These calculated values have been blurred a little, so none is exact.

The transition level above valence band (-1/-2) that approximate r²SCAN assigns to Be on Al's site next to C on As's site in zinc-blende AlAs (F-43m) is about 0.3 eV.
For the transition level above valence band (+1/0) for a pair made of F at the O position and N at the O position in cubic yttrium oxide (Ia-3, No. 206), the approximate r²SCAN value is about 1.2 eV.
Here the transition level above valence band (+3/+2) for a pair made of Hf at the Al position and N at the O position in θ-alumina (remark: the host may rearrange around Hf_Al–N_O(+3)) is given by approximate r²SCAN as -0.5 eV.
If approximate r²SCAN is used for a pair made of Hf at the Y position and a vacant Y site in cubic yttrium oxide (remark: the host may rearrange around Hf_Y–v_Y(+2); the host may rearrange around Hf_Y–v_Y(+1)), the resulting transition level above valence band (+2/+1) is about -0.01 eV.
Evaluating the transition level above valence band (+1/0) for a pair made of F at the O position and Mg at the Al position in theta-alumina (C2/m, No. 12) with approximate PBE0 gives 0.6 eV.
Applied to Sr on Hf's site next to Ta on Hf's site in HfZrO4 (Pc, an ordered alloy) (remark: some electrons of Sr_Hf–Ta_Hf(-5) may be the host's own; Sr_Hf–Ta_Hf(-5) may not be converged; Sr_Hf–Ta_Hf(-6) can rearrange into a lower defect; some electrons of Sr_Hf–Ta_Hf(-6) may be the host's own; Sr_Hf–Ta_Hf(-6) may not be converged), approximate HSE06 gives the transition level above valence band (-5/-6) as 5.8 eV.
Going by approximate r²SCAN, the transition level above valence band (+2/+1) for a pair made of Mg at the Al position and N at the O position in θ-alumina should be about -0.79 eV.
Density functional theory with approximate PBE0 puts the transition level above valence band (-2/-4) for a pair made of Sc at the Hf position and W at the Hf position in ordered Hf$_{0.5}$Zr$_{0.5}$O$_2$ (Pc, No. 7, long-range-ordered alloy) (remark: some electrons of Sc_Hf–W_Hf(-4) may be the host's own) at about 5.50 eV.
The approximate PBE0 number for the transition level above valence band (0/-2) of a pair made of Ti at the Zr position and the O self-interstitial in monoclinic zirconia (P2$_1$/c, No. 14) is about 2.95 eV.
For interstitial N next to interstitial N in 4H-SiC (P63mc), approximate r²SCAN gives the transition level above valence band (0/-2) as 2.2 eV.
What does approximate HSE06 give for the transition level above valence band (+1/0) of a pair made of Al at the Ge position and Si at the Ge position in hexagonal germanium dioxide? -0.09 eV.
Note that the approximate r²SCAN transition level above valence band (0/-1) for a pair made of a vacant B site and H at an interstitial site in hexagonal boron nitride is 1.32 eV.
Using approximate HSE06, we find that the transition level above valence band (0/-2) for a pair made of Ga at the Zr position and F at an interstitial site in baddeleyite (zirconia) is 1.62 eV.
Density functional theory with approximate r²SCAN puts the transition level above valence band (+1/0) for a pair made of Ga at the Zr position and F at an interstitial site in monoclinic zirconia (remark: Ga_Zr–F_i(+1) can rearrange into a lower defect; a lower state of Ga_Zr–F_i(+1) may be missing) at about -0.07 eV.
Within approximate r²SCAN, the transition level above valence band (+3/+2) for Ca on La's site next to N on O's site in rhombohedral LaAlO3 (R-3c) comes to 0.27 eV.
Property: transition level above valence band (+2/+1); system: a pair made of N at the O position and a vacant O site in zirconium silicate (I4$_1$/amd, No. 141) (remark: N_O–v_O(+1) has rearranged away from the named sites); approximate r²SCAN value: 0.69 eV.
